Surrogate-model predictions

Cmcm HfGe2(010) on Fd-3m ZnCr2O4(100); ML-estimated r²SCAN+rVV10 (remark: this method failed a lab check: work of separation); work per unit area to separate the interface into two free surfaces 2.82 J/m2
film of P6₃/mmc Ti (0001) on P-6m2 NbN (10-11); ML-estimated r²SCAN+rVV10; work per unit area to separate the interface into two free surfaces 4.24 J/m2
film of P6₃/mmc MnAs (10-10) on Pnma NiGe (001); ML-estimated r²SCAN+rVV10; work per unit area to separate the interface into two free surfaces 1.62 J/m2
film of Immm Rb₂PtS₂ (011) on C2/m Al₂O₃ (100); ML-estimated r²SCAN+rVV10; work per unit area to separate the interface into two free surfaces 0.35 J/m2
film of P6₃/mmc Hf (10-10) on Pm-3m Cu₃Au (111); ML-estimated r²SCAN+rVV10; work per unit area to separate the interface into two free surfaces 3.66 J/m2
film of Fm-3m Fe₃Si (110) on Pm-3m NiAl (110); ML-estimated r²SCAN+rVV10; work per unit area to separate the interface into two free surfaces 4.03 J/m2
film of R-3m LaSb₅O₁₂ (10-14) on F-43m TiCoSb (110); ML-estimated r²SCAN+rVV10; work per unit area to separate the interface into two free surfaces 2.43 J/m2
film of P-3m1 ZrS₂ (0001) on R-3m CaCN₂ (11-20); ML-estimated r²SCAN+rVV10; work per unit area to separate the interface into two free surfaces 0.38 J/m2
film of Pm-3m ZrIr₃ (110) on Pm-3m SrTiO₃ (100); ML-estimated r²SCAN+rVV10 (remark: this method failed a lab check: work of separation); work per unit area to separate the interface into two free surfaces 2.21 J/m2
Im-3m W(100) on Fm-3m Pt(110); ML-estimated r²SCAN+rVV10; work per unit area to separate the interface into two free surfaces 6.03 J/m2
P-421c Pd4Se(100) on Fd-3m YRh2(110); ML-estimated r²SCAN+rVV10; work per unit area to separate the interface into two free surfaces 3.78 J/m2
P4/mmm FePt(100) on Cmcm HfSi2(010); ML-estimated r²SCAN+rVV10; work per unit area to separate the interface into two free surfaces 5.12 J/m2
P6/mmm ScB2(0001) on Pnma PdGe(011); ML-estimated r²SCAN+rVV10; work per unit area to separate the interface into two free surfaces 3.05 J/m2
film of Pm-3m Ti₃InN (100) on P6₃/mmc MoSe₂ (0001); ML-estimated r²SCAN+rVV10 (remark: this method failed a lab check: work of separation); work per unit area to separate the interface into two free surfaces 1.19 J/m2
Pbcn W2C(010) on I41/amd TiO2(101); ML-estimated r²SCAN+rVV10 (remark: this method failed a lab check: work of separation); work per unit area to separate the interface into two free surfaces 2.39 J/m2
film of Pnma Ca₂Si (100) on P4₂/mnm TiO₂ (100); ML-estimated r²SCAN+rVV10; work per unit area to separate the interface into two free surfaces 1.2 J/m2
film of Im-3m Fe (110) on Pm-3m KMgH₃ (110); ML-estimated r²SCAN+rVV10 (remark: this method failed a lab check: work of separation); work per unit area to separate the interface into two free surfaces 1.79 J/m2
film of Pm-3m HfRu (100) on P6₃/mmc Hf₂S (10-12); ML-estimated r²SCAN+rVV10; work per unit area to separate the interface into two free surfaces 4.97 J/m2
film of P2₁3 CoSi (111) on P6₃/mmc Pt₂Si₃ (0001); ML-estimated r²SCAN+rVV10; work per unit area to separate the interface into two free surfaces 3.45 J/m2
film of R-3m PdCoO₂ (0001) on F-43m TiCoSb (100); ML-estimated r²SCAN+rVV10 (remark: this method failed a lab check: work of separation); work per unit area to separate the interface into two free surfaces 3.76 J/m2
film of Pa-3 PtP₂ (100) on P-3m1 BaMg₂Bi₂ (0001); ML-estimated r²SCAN+rVV10; work per unit area to separate the interface into two free surfaces 1.21 J/m2
P63/mmc Hf(10-11) on I-42d CuGaS2(101); ML-estimated r²SCAN+rVV10 (remark: this method failed a lab check: work of separation); work per unit area to separate the interface into two free surfaces 2.73 J/m2
film of Pnma Cr₃C (011) on I4₁/amd TiO₂ (112); ML-estimated r²SCAN+rVV10 (remark: this method failed a lab check: work of separation); work per unit area to separate the interface into two free surfaces 2.4 J/m2
film of Im-3m W (100) on R-3m ScAlCO (01-12); ML-estimated r²SCAN+rVV10 (remark: this method failed a lab check: work of separation); work per unit area to separate the interface into two free surfaces 2.62 J/m2
film of P6₄22 TaSi₂ (10-10) on Pm-3m Fe₄N (110); ML-estimated r²SCAN+rVV10; work per unit area to separate the interface into two free surfaces 4.65 J/m2
film of P-6m2 NbN (10-10) on P6₃/mmc Ho (10-10); ML-estimated r²SCAN+rVV10; work per unit area to separate the interface into two free surfaces 3.49 J/m2
film of P6/mmm YB₂ (10-11) on Im-3m Mo (100); ML-estimated r²SCAN+rVV10; work per unit area to separate the interface into two free surfaces 3.88 J/m2
film of Pnma Ni₂Si (100) on Pcca BiGaO₃ (100); ML-estimated r²SCAN+rVV10 (remark: this method failed a lab check: work of separation); work per unit area to separate the interface into two free surfaces 1.75 J/m2
interface between Ni (111) and MgAl₂O₄ (001) (spinel structure); ML-estimated r²SCAN+rVV10 (remark: this method failed a lab check: a work of adhesion's change between two substrates); reversible work per unit area to separate the interface into two free surfaces 1.12 J/m2
film of Im-3m Fe (110) on Pm-3m VRh₃ (110); ML-estimated r²SCAN+rVV10; work per unit area to separate the interface into two free surfaces 4.78 J/m2
film of P6₃/mmc Ti₃Al (10-10) on Fm-3m Ac (111); ML-estimated r²SCAN+rVV10; work per unit area to separate the interface into two free surfaces 2.4 J/m2
film of Fm-3m YH₂ (111) on R-3m AgScO₂ (01-12); ML-estimated r²SCAN+rVV10 (remark: this method failed a lab check: work of separation); work per unit area to separate the interface into two free surfaces 1.36 J/m2